Learned estimates of DFT results (not calculations).

| compound | space group | system | theory | remark | result |
|---|---|---|---|---|---|
| La2NHCl2 | Ibam | Mg on N's site | an ML model of the study of a defect (r²SCAN, against HSE06's band edges) | further charges may be stable | E_f(defect) at EF = (EV + EC)/2 for the most favorable chemical potentials 1.54 eV |
| Zr5Te4/AlGaN2(000-1) | - | - | ML-r²SCAN with HSE06 band edges | this method failed a lab check | φBn 1.60 eV |
| Hf2V2Ga9Ni9Ag2 | R3m | Ni migration by the vacancy mechanism, path: the easiest | ML-r²SCAN on a learned potential's paths | - | migration energy 1.33 eV |
| interface of In0.6875Al0.3125As0.5625P0.4375 with In0.625Al0.25Ga0.125P on a (001) InP substrate | - | - | ML-HSE06 with spin–orbit coupling | this method failed a lab check | Ec(In0.625Al0.25Ga0.125P) - Ec(In0.6875Al0.3125As0.5625P0.4375) 0.19 eV |